Estimated by a model fitted to DFT

Q: What does estimated HSE06 give for Al on B's site next to La on B's site in h-BN (space group P63/mmc)?
A: The binding energy associated with Al_B(0) + La_B(+2) → Al_B–La_B(+2) is 0.94 eV.

Q: What does ML-estimated HSE06 give for a complex of a manganese atom occupying a lanthanum site and yttrium at a lanthanum site in A-La2O3 (remark: shallow levels aren't counted)?
A: The transition level above valence band (-1/-2) is 3.96 eV.

Q: What does ML-predicted HSE06 give for a complex of a Fe atom occupying a W site and Ta at a W site in tungstenite (WS2) (space group P63/mmc)?
A: The binding energy at E_F = the conduction band's bottom is -1.1 eV.

Task: estimate the estimated HSE06 result for Na on La's site next to Na on La's site in rhombohedral LaAlO3 (remark: shallow levels aren't counted).
Answer: thermodynamic -2/-3 level above the valence band 1.06 eV

Task: estimate the ML-predicted HSE06 result for I at an O site paired with a N atom occupying an O site in anatase TiO2.
Answer: binding energy (positive if they attract) (I_O(+1) + N_O(+7) → I_O–N_O(+8)) -0.62 eV

Q: What does ML-predicted HSE06 give for a nearest-neighbor pair of Sb in place of one In atom and N at an O site in bixbyite In2O3 (space group Ia-3)?
A: The defect-pair binding energy for N_O(-1) + Sb_In(+2) → N_O–Sb_In(+1) is 1.38 eV.

Task: estimate the surrogate HSE06 result for S on O's site next to Sc on Zr's site in monoclinic ZrO2.
Answer: energy gain upon S_O(+2) + Sc_Zr(-1) → S_O–Sc_Zr(+1) 0.87 eV

Task: estimate the ML-HSE06 result for the +3 state of Nb on interstitial sites in GaP (zinc-blende).
Answer: hopping barrier for long-range diffusion 1.74 eV

Task: estimate the ML-HSE06 result for a nearest-neighbor pair of zinc substituting for calcium and substitutional sodium on the calcium sublattice in CaF2 (space group Fm-3m).
Answer: neutral complex dissociation energy 0.64 eV

Q: What does ML-predicted HSE06 give for N on the O sublattice and Sc on the Ti sublattice on neighbouring sites in tetragonal SrTiO3 (space group I4/mcm) (remark: shallow levels aren't counted)?
A: The CBM-referenced depth of ε(+4/+3) is 2.26 eV.

Task: estimate the estimated HSE06 result for a fluorine atom at an interstitial site beside beryllium in place of one carbon atom in diamond.
Answer: reaction energy gain for Be_C(-1) + F_i(-1) → Be_C–F_i(-2) 0.38 eV

Q: What does ML-estimated HSE06 give for substitutional W on the Hf site adjacent to the Be_Hf substitutional defect in monoclinic HfO2 (remark: shallow levels aren't counted)?
A: The thermodynamic -1/-2 level above the valence band is 4.08 eV.

Task: estimate the ML-estimated HSE06 result for interstitial Hf, q = +4 in ZnS (zinc-blende).
Answer: hopping barrier for long-range diffusion 1.79 eV

Task: estimate the ML-HSE06 result for the Y_Al substitutional defect as a nearest neighbour of the Na interstitial in alpha-Al2O3 (space group R-3c).
Answer: binding energy in the neutral charge state 0.52 eV

Q: What does ML-HSE06 give for Zn on Cu's site next to interstitial Fe in cuprite Cu2O?
A: The energy lowering upon pairing, Zn_Cu(0) + Fe_i(+1) → Zn_Cu–Fe_i(+1) is 0.62 eV.

Q: What does estimated HSE06 give for a nearest-neighbor pair of Sr at a Be site and B replacing a Be atom in wurtzite BeO (space group P63mc)?
A: The neutral-state association energy is 0.85 eV.

Task: estimate the surrogate HSE06 result for Ba on the Si sublattice adjacent to an interstitial Be atom in α-quartz SiO2.
Answer: binding energy (positive if they attract) (Ba_Si(-2) + Be_i(0) → Ba_Si–Be_i(-2)) 1.18 eV

Q: What does ML-predicted HSE06 give for the Y monovacancy in the first coordination shell of one Cl atom in an interstitial position in bixbyite Y2O3?
A: The binding energy (positive if they attract) (v_Y(0) + Cl_i(+1) → v_Y–Cl_i(+1)) is 2.33 eV.

Task: estimate the estimated HSE06 result for the V_Zn-Se_i complex in zinc-blende ZnSe.
Answer: equilibrium binding energy at the conduction band's bottom 0.55 eV

Q: What does ML-HSE06 give for a single Co interstitial adjacent to Sn at a site normally held by Si in sinoite (Si2N2O) (remark: shallow levels aren't counted)?
A: The (-1/-3) level measured from the valence band maximum is 6.32 eV.

Task: estimate the surrogate HSE06 result for a complex of a C_O substitution and W substituting for Zr in HfZrO4 (space group Pc) (an ordered alloy).
Answer: energy released by the reaction C_O(-2) + W_Zr(-3) → C_O–W_Zr(-5) -0.25 eV

Task: estimate the ML-estimated HSE06 result for La on Ga's site next to interstitial Ga in beta-Ga2O3 (remark: shallow levels aren't counted).
Answer: transition level above valence band (+3/+1) 3.62 eV

Q: What does ML-HSE06 give for a nearest-neighbor pair of an extra, interstitial C atom and a Be_Hf substitution in hafnon, HfSiO4 (remark: shallow levels aren't counted)?
A: The 0/-1 thermodynamic level (from VBM) is 4.34 eV.

Task: estimate the estimated HSE06 result for the N interstitial and a single Si vacancy side by side in SiGe, ordered as zinc blende (the real alloy is random) (remark: shallow levels aren't counted).
Answer: thermodynamic -1/-2 level above the valence band 0.98 eV